Properties predicted by machine learning (not calculations):

| Compound | Theory | Remark | Electron barrier from the first layer into the second [eV] |
|---|---|---|---|
| PbTiO3/KNb0.5Sb0.5O3 on SrTiO3(001) | an ML model of a dielectric-dependent hybrid + spin-orbit coupling | this method failed a lab check | 0.9 |
| PbZrxGe1−xO3 (x = 0.25)–strontium zirconate heterointerface, coherently strained to (001)-oriented CaZr0.75Ge0.25O3 | an ML model of a dielectric-dependent hybrid + spin-orbit coupling | this method failed a lab check | 1.6 |
| SrxCa1−xTiO3 (x = 0.5)–LaScxLu1−xO3 (x = 0.25) heterointerface, coherently strained to (001)-oriented LSAT | an ML model of a dielectric-dependent hybrid + spin-orbit coupling | this method failed a lab check | 3.1 |
| AgTaO3/La0.5Y0.5ScO3 on SrHf0.5Ti0.5O3(001) | an ML model of a dielectric-dependent hybrid + spin-orbit coupling | this method failed a lab check | 2.4 |
| Sr0.5Ca0.5Hf0.75Sn0.25O3–potassium niobate heterointerface, coherently strained to (001)-oriented Ba0.5Pb0.5SnO3 | an ML model of a dielectric-dependent hybrid + spin-orbit coupling | this method failed a lab check | -3.1 |
| BaTi0.5Ge0.5O3/NaSbO3 on SrTiO3(001) | an ML model of a dielectric-dependent hybrid + spin-orbit coupling | this method failed a lab check | -2.0 |
| LaxY1−xInO3 (x = 0.5)–BaxPb1−xSnO3 (x = 0.5) heterointerface, coherently strained to (001)-oriented LaYO3 | an ML model of a dielectric-dependent hybrid + spin-orbit coupling | this method failed a lab check | -1.8 |
| β-Al1.25In0.25Ga0.5O3–β-(AlxGa1−x)2O3 (x = 0.125) heterointerface, coherently strained to (001)-oriented β-AlGaO3 | an ML model of a dielectric-dependent hybrid + spin-orbit coupling | this method failed a lab check | -0.4 |
| β-Al0.5In0.25Ga1.25O3–β-(AlxGa1−x)2O3 (x = 0.625) heterointerface, coherently strained to (010)-oriented β-In2O3 | an ML model of a dielectric-dependent hybrid + spin-orbit coupling | this method failed a lab check | 0.8 |
| NaTaO3/KTa0.25Nb0.75O3 on K0.5Ag0.5Ta0.25Nb0.75O3(001) | an ML model of a dielectric-dependent hybrid + spin-orbit coupling | this method failed a lab check | -1.0 |
| strontium hafnate–lanthanum scandate heterointerface, coherently strained to (001)-oriented SrTiO3 | an ML model of a dielectric-dependent hybrid + spin-orbit coupling | this method failed a lab check | 0.4 |
| β-Ga2O3–β-AlGaO3 heterointerface, coherently strained to (010)-oriented β-AlIn0.25Ga0.75O3 | an ML model of a dielectric-dependent hybrid + spin-orbit coupling | this method failed a lab check | 1.1 |
| lanthanum indate–barium stannate heterointerface, coherently strained to (001)-oriented BaHf0.25Sn0.75O3 | an ML model of a dielectric-dependent hybrid + spin-orbit coupling | this method failed a lab check | -2.4 |
| β-Al0.75In0.5Ga0.75O3–β-Al1.5In0.25Ga0.25O3 heterointerface, coherently strained to (010)-oriented β-In0.25Ga1.75O3 | an ML model of a dielectric-dependent hybrid + spin-orbit coupling | this method failed a lab check | 0.9 |
| SrxPb1−xTiO3 (x = 0.5)–SrxPb1−xSnO3 (x = 0.5) heterointerface, coherently strained to (001)-oriented SrZr0.5Sn0.5O3 | an ML model of a dielectric-dependent hybrid + spin-orbit coupling | this method failed a lab check | 0.2 |
| β-AlGaO3–β-Al1.5In0.25Ga0.25O3 heterointerface, coherently strained to (−201)-oriented β-Al0.5Ga1.5O3 | an ML model of a dielectric-dependent hybrid + spin-orbit coupling | this method failed a lab check | 0.2 |
| β-AlGaO3/β-Al0.75In0.5Ga0.75O3 on β-In0.25Ga1.75O3(−201) | an ML model of a dielectric-dependent hybrid + spin-orbit coupling | this method failed a lab check | -0.5 |
| CaxPb1−xSnO3 (x = 0.5)–sodium niobate heterointerface, coherently strained to (001)-oriented LaAlO3 | an ML model of a dielectric-dependent hybrid + spin-orbit coupling | this method failed a lab check | -1.1 |
| K0.5Ag0.5TaO3/KTa0.75Sb0.25O3 on KTa0.75Sb0.25O3(001) | an ML model of a dielectric-dependent hybrid + spin-orbit coupling | this method failed a lab check | 0.1 |
| β-Al1.25In0.25Ga0.5O3–β-(AlxGa1−x)2O3 (x = 0.375) heterointerface, coherently strained to (001)-oriented β-Al1.25In0.5Ga0.25O3 | an ML model of a dielectric-dependent hybrid + spin-orbit coupling | this method failed a lab check | 0.0 |
| La0.5Bi0.5YO3/KTaO3 on K0.5Ag0.5SbO3(001) | an ML model of a dielectric-dependent hybrid + spin-orbit coupling | this method failed a lab check | -1.3 |
| PbTi0.25Ge0.75O3/Sr0.5Pb0.5TiO3 on CaTiO3(001) | an ML model of a dielectric-dependent hybrid + spin-orbit coupling | this method failed a lab check | -0.1 |
| KTaxSb1−xO3 (x = 0.75)–BaSnxTi1−xO3 (x = 0.25) heterointerface, coherently strained to (001)-oriented K0.5Ag0.5TaO3 | an ML model of a dielectric-dependent hybrid + spin-orbit coupling | this method failed a lab check | -0.2 |
| Sr0.5Pb0.5Zr0.75Hf0.25O3–calcium stannate heterointerface, coherently strained to (001)-oriented Ca0.5Pb0.5Zr0.5Ge0.5O3 | an ML model of a dielectric-dependent hybrid + spin-orbit coupling | this method failed a lab check | -0.8 |
| β-Ga2O3–β-(AlxGa1−x)2O3 (x = 0.75) heterointerface, coherently strained to (010)-oriented β-Ga2O3 | an ML model of a dielectric-dependent hybrid + spin-orbit coupling | this method failed a lab check | 1.5 |
| KxAg1−xTaO3 (x = 0.5)–strontium stannate heterointerface, coherently strained to (001)-oriented Sr0.5Pb0.5HfO3 | an ML model of a dielectric-dependent hybrid + spin-orbit coupling | this method failed a lab check | -0.1 |
| CaZrO3/KNbO3 on SrSnO3(001) | an ML model of a dielectric-dependent hybrid + spin-orbit coupling | this method failed a lab check | -2.7 |
| LaxBi1−xInO3 (x = 0.5)–barium titanate heterointerface, coherently strained to (001)-oriented NdGaO3 | an ML model of a dielectric-dependent hybrid + spin-orbit coupling | this method failed a lab check | -1.4 |
| β-Al1.25In0.25Ga0.5O3–β-(AlxGa1−x)2O3 (x = 0.75) heterointerface, coherently strained to (−201)-oriented β-Al0.5Ga1.5O3 | an ML model of a dielectric-dependent hybrid + spin-orbit coupling | this method failed a lab check | 0.5 |
| lead titanate–SrZrxTi1−xO3 (x = 0.75) heterointerface, coherently strained to (001)-oriented NdGaO3 | an ML model of a dielectric-dependent hybrid + spin-orbit coupling | this method failed a lab check | 1.0 |
| BaSnxTi1−xO3 (x = 0.25)–La0.5Y0.5Al0.75Lu0.25O3 heterointerface, coherently strained to (001)-oriented GdScO3 | an ML model of a dielectric-dependent hybrid + spin-orbit coupling | this method failed a lab check | 3.4 |
| β-Ga2O3–β-AlxIn1−xGaO3 (x = 0.5) heterointerface, coherently strained to (−201)-oriented β-Al1.5In0.5O3 | an ML model of a dielectric-dependent hybrid + spin-orbit coupling | this method failed a lab check | 0.2 |